Machine-learning estimates for materials that may not exist.

With ML-r2SCAN+rVV10, we obtain for the cubic perovskite-type SrVO3(110)/Au(111) interface (remark: this method failed a lab check) a work of separation W_sep of 0.76 J/m².
With ML-r2SCAN+rVV10, we obtain for the 1L WSSe (Se side down)/Co(0001) interface a work of separation without relaxation of 0.94 J/m².
Calculations on a (10-2)-oriented surface of Bi2Si4O11 (space group P1) (from the bulk band edges) with ML-DFT (r2SCAN) yield an IP of 7.26 eV.
With ML-r2SCAN+rVV10 with HSE06 band edges, we obtain for Sn(100) on La2SiO5(−101) (X1 oxyorthosilicate structure) a barrier height ΦBn of 2.78 eV.
Calculations on TlCrGeCl6 (space group P312) with ML-r2SCAN+U yield a predicted electronic band gap of 1.86 eV.
With ML-HSE06 + SOC, we obtain for the CdSe/ZnxCd1−xTe (x = 0.3125) heterojunction, coherently strained to (001)-oriented ZnTe (remark: this method failed a lab check) a VBO (CdSe relative to Zn0.3125Cd0.6875Te) of -0.93 eV.
Calculations on a (100)-oriented surface of CuNd2CsS4 (space group Cmcm) (from the bulk band edges) with ML-hybrid DFT (HSE06) (remark: 4f levels left out) yield an IP of 4.79 eV.
With ML-DFT (r2SCAN), we obtain for CuFe3Ti4 (space group P4/mmm) a resistivity ρ at 300 K of 17.6 uOhm cm.
With ML-DFT (r2SCAN), we obtain for neutral V(Zn) in ordered ZnTe0.5Se0.5 (space group R3m) (Zn-rich) a ΔEf of 2.30 eV.
With ML-r2SCAN+rVV10, we obtain for In2MgSiP6 (space group P-1) a conduction-band effective mass of 0.40 m_0.
With ML-DD-RSH-CAM, we obtain for Na(W) in W2AlNaO8 (space group C2/c) (remark: further charges may be stable) a (0/-) charge transition level above the VBM of 4.25 eV.
Calculations on NbAs2(10-1) [C2/m] deposited on BPO4(100) [I-4] with ML-r2SCAN+rVV10 with HSE06 band edges (remark: this method failed a lab check) yield a barrier height ΦBn of 2.99 eV.
Calculations on Al5PtMg (space group P4/mmm) with ML-DFT (r2SCAN) yield a predicted electronic band gap of 0.00 eV.
With ML-r2SCAN+U, we obtain for neutral Vac(O) in VScLa2O6 (space group P21/c) (O-rich) a ΔEf of 6.40 eV.
Calculations on Tc2MgO8 (space group Aea2) (temperature: 300) with ML-DFT (r2SCAN) yield an isotropic average of the lattice thermal conductivity tensor at room temperature without isotopic disorder (phonon Boltzmann equation, r2SCAN meta-GGA) of 1.00 W/(m·K).
With ML-r2SCAN with hybrid band edges, we obtain for amorphous La0.9Hf0.1O1.13N0.28 on 4H-SiC (remark: a learned potential made the glass; this method failed a lab check) a CBO (La0.9Hf0.1O1.13N0.28 relative to 4H-SiC) of -0.09 eV.
With ML-hybrid DFT (HSE06), we obtain for Sn2CuAsTe2 (space group Imm2) a predicted electronic band gap of 0.00 eV.
With ML-DFT (r2SCAN), we obtain for the RhGe/β-Ga2O3(001) interface an interfacial energy of 1.67 J/m².
Calculations on amorphous 61.1SiO2–27.8Y2O3–7.6Al2O3–3.5Sc2O3 (mol%) with ML-DFT (r2SCAN) (remark: a learned potential made the glass) yield a predicted band gap Eg including band-tail states of 4.60 eV.
With ML-DFT (r2SCAN), we obtain for a (20-23)-oriented surface of MnSc (space group P-6m2) a surface energy per unit area of 1.47 J/m².
With ML-r2SCAN with HSE06 band edges, we obtain for V(Ge) in PtCaGeO6 (space group P-31c) (at the chemical potential limit most favorable to the defect) (remark: further charges may be stable) a midgap formation energy of 4.16 eV.
With ML-r2SCAN+rVV10 with HSE06 band edges, we obtain for AlInP2(112) [P-4m2] [zincblende (110)] on a TlErS2(0001) [R-3m] substrate (remark: 4f levels left out) a VBO (AlInP2 relative to TlErS2) of -1.09 eV.
Calculations on N(O) in AsO2 (space group P21) with ML-hybrid DFT (HSE06) (remark: further charges may be stable) yield a (0/-) charge transition level above the VBM of 1.77 eV.
With ML-DFT (r2SCAN), we obtain for a (20-21)-oriented surface of MoCdN2 (space group P63/mmc) a surface energy per unit area of 1.41 J/m².
With ML-r2SCAN+rVV10, we obtain for melt-quenched amorphous Si-Ca-O-N (cation ratio Si:Ca = 73:27, N/(N+O) = 0.47) (remark: a learned potential made the glass) an E_form of -2.17 eV per atom.
With ML-r2SCAN+rVV10, we obtain for HgCdTe2(100) [P-4m2] [zincblende (110)] on Cu2ZnSiS4(010) [Pmn21] (remark: this method failed a lab check) a work of separation W_sep of 0.26 J/m².
Calculations on TiLuNaO4 (space group Pnma) with ML-DFT (r2SCAN) yield a formation energy per atom of -3.25 eV per atom.
Calculations on I4/mcm W5Si3(100) on Fm-3m BaO(100) with ML-r2SCAN+rVV10 (remark: this method failed a lab check) yield a work of separation W_sep of 1.43 J/m².
With ML-r2SCAN+rVV10 with HSE06 band edges, we obtain for WS2(0001) [P63/mmc] on a Sr3GeO(100) [Pnma] substrate a VBO (WS2 relative to Sr3GeO) of -1.13 eV.
With ML-DFT (r2SCAN), we obtain for LaScGe2Te7 (space group C2) a predicted electronic band gap of 0.67 eV.
With ML-r2SCAN+rVV10, we obtain for ordered Be4HgTe1.25Se3.75 (space group I-4m2) (temperature: 300) an isotropic average of the lattice thermal conductivity tensor at room temperature without isotopic disorder (phonon Boltzmann equation, r2SCAN meta-GGA) of 4.1 W/(m·K).
With ML-r2SCAN+U and HSE06, we obtain for Zn2V3Zr3O10 (space group Cmcm) a low-frequency dielectric constant of 15.9.